# Output of a DFT surrogate for materials that may not exist

ruthenium metal (Ru) (P6_3/mmc), S in dilute solid solution | ML-r²SCAN | heat of solution from its element 1.65 eV
NbN(10-10) [P-6m2]/Mg2SiO4(100) [Pnma] interface | ML-r2SCAN+rVV10 (remark: this method failed a lab check) | work of separation 0.80 J/m²
(10-1)-oriented Ag3In4Cd7Y3Te19 surface (P2_1), from the bulk band edges | ML-HSE06 | ionization energy 5.62 eV
Sn2RbCsI6 (P2_1/m) | ML-r2SCAN+rVV10 | energy of formation -1.03 eV/atom
Cd3Ba3Te2Se4 (R-3) | ML-r2SCAN+rVV10 | hole mass 0.99 m_e
InBa3O4 (Pmma), neutral V_O center, O-rich conditions | ML-r²SCAN | defect formation energy 3.72 eV
Sr2AlSbO6 (Fm-3m) | ML-r²SCAN (remark: without LO-TO splitting) | top optical phonon 813 cm-1
V2Mo3Cr (Cmmm), (201) surface | ML-r²SCAN | work function 4.14 eV
crystalline PdAl/HfO2 stack | ML-r²SCAN (remark: a learned potential made the glass) | unrelaxed work of separation 1.88 J/m²
ZnMoTeO6 (P21212), Br on Te's site, in the growth that favours it most | ML-r2SCAN+rVV10 with HSE06 band edges (remark: further charges may be stable) | formation energy with Fermi level in mid gap 1.93 eV
Zn12Ta5Ti3Hf8 (P6mm) | ML-r2SCAN, quasi-harmonic to first order | mean linear thermal expansion at 300 K by r2SCAN 8.7 10⁻⁶/K
Bi3Pb2Ir6S2 (R-3m) | ML-r2SCAN+D4 | predicted band gap 0.00 eV
xenotime erbium orthophosphate, S_O center | ML-r2SCAN with HSE06 band edges (remark: further charges may be stable; 4f levels left out) | transition level above valence band (+1/0) 1.44 eV
Ag4ZnGe2S7 (Cc), Ge vacancy | ML-HSE06 (remark: further charges may be stable) | transition level above valence band (+1/0) 0.59 eV
B0.59Si0.41O1.077N0.419 glass | ML-r2SCAN+rVV10 (remark: a learned potential made the glass) | density 2.12 g/cm³
Ru2ThCa2 (I4/mmm) | ML-r²SCAN | shear modulus 23.0 GPa
SnVF4 (Cmmm) | ML-GW (G0W0 from r2SCAN) | predicted band gap 2.76 eV
IF3 (Cmc21), (130) surface | ML-r2SCAN+rVV10 | surface energy 0.22 J/m2
NpLa2Na3Te6 (C2/m), H_i center | ML-HSE06 (remark: further charges may be stable) | transition level above valence band (+1/0) 0.87 eV
(0001)-oriented Ni3Cd2P surface (R-3m) | ML-RPBE | adsorption energy of N by RPBE 0.84 eV
amorphous Ge22Te43S28Sb7 | ML-r²SCAN (remark: a learned potential made the glass) | static dielectric constant 17.8
LiGeNbO5 (P21/c) | ML-r2SCAN+rVV10 | energy of formation -2.47 eV/atom
(100)-oriented Ni18Cd3Zn3B8Te4 surface (P1) | ML-r²SCAN | work function 4.65 eV
Fm-3m RbF(100) on P63mc ZnO(10-10) | ML-r2SCAN+rVV10 with HSE06 band edges | valence offset (film less substrate) -2.85 eV